Estimates, from a fitted model

Columns: ML-estimated photoelectric threshold [electronvolts]; ML-estimated high-frequency dielectric constant; ML-estimated average volume per atom [Å^3]; ML-estimated static dielectric constant
TeI2: 5.75, 9.0, 40.2, 12.2
Sr4Cd2In3As3P4: 4.30, 10.3, 25.3, 18.5
Ge0.4Si0.6S2: 7.17, 4.94, 23.2, 7.3
MnSiSb2: 5.07, 14.4, 25.4, 18.4
Sr2Li2Pt3CO11: 6.12, 4.31, 12.43, 11.2
Cs3As2I9: 5.75, 6.0, 43.8, 14.1
CrSiSe3: 5.56, 9.1, 22.0, 11.5
K3InO3: 4.32, 2.85, 19.78, 8.5
zinc monoiodide: 6.14, 4.97, 32.8, 7.4
BaAgSeF: 4.82, 4.97, 22.2, 13.9
Li2Zn2Ga3Sb5: 4.69, 14.2, 24.5, 20.0
Ba2EuP2: 2.54, 9.0, 33.1, 21.3
Rb2LiPdF6: 6.65, 2.45, 14.68, 6.5
ZrS0.41Se1.59: 6.37, 9.4, 24.6, 37.7
Lu0.97Gd0.03CoO3: 5.55, 6.1, 10.05, 17.1